Approximate values from a learned model for real and hypothetical materials:

crystal, space group, system, functional, remark, result
tetragonal Au₈Pt₂Pd₂Ni₅V₅, "I4/mmm, tetragonal", -, ML-DFT (r2SCAN), -, formation energy -0.20 eV per atom
monoclinic WMgLuLiO₆, "P2₁, monoclinic", -, ML-r2SCANh, -, formation energy -2.92 eV per atom
amorphous Te53Nb41Ta6 oxide, -, -, ML-r2SCAN with HSE06's shift, a learned potential made the glass; this method failed a lab check, predicted Tauc gap 3.68 eV
"interface of β-Al₁.₂₅In₀.₂₅Ga₀.₅O₃ with β-(Al₀.₃₇₅Ga₀.₆₂₅)₂O₃, pseudomorphic on β-AlIn₀.₅Ga₀.₅O₃(001)", -, -, an ML model of a dielectric-dependent hybrid with spin–orbit coupling, this method failed a lab check, hole barrier from the first layer into the second -0.18 eV
monolayer h-BN on Mg(10-10), -, -, ML-r2SCAN+rVV10 with HSE06 band edges, this method failed a lab check, electron barrier 2.19 eV
orthorhombic ZnPd₂Zr, "Pmmn, orthorhombic", -, ML-DFT (r2SCAN), -, plasma frequency 4.31 eV
tetragonal Tm₁₀S₁₉, "P4₂/n, tetragonal", (130) slab, ML-r2SCAN+rVV10, -, surface energy 0.94 J/m²
triclinic Mg₃GeTeS₃, "P1, triclinic", -, ML-hybrid DFT (HSE06), -, electronic permittivity 5.75